Estimated by a model fitted to DFT

Within ML-HSE06 hybrid DFT, the hydrogen interstitial paired with a zirconium atom occupying a hafnium lattice site in monoclinic HfO<sub>2</sub> [P2<sub>1</sub>/c, no. 14] (remark: shallow levels aren't counted) is found to have a (-1/+1) level relative to the valence band maximum of 4 eV. The aluminum vacancy paired with a lithium atom occupying an aluminum lattice site in alpha-Al<sub>2</sub>O<sub>3</sub> was studied in ML-HSE06 hybrid DFT (remark: shallow levels aren't counted), where its (+2/+3) level relative to the valence band maximum equals 0.08 eV. Within ML-estimated HSE06 hybrid DFT, a zirconium atom occupying a silicon lattice site paired with a sodium atom occupying a silicon lattice site in quartz (SiO<sub>2</sub>) [P3<sub>2</sub>21, no. 154] (remark: shallow levels aren't counted) is found to have a (-2/-1) level relative to the valence band maximum of 3.97 eV.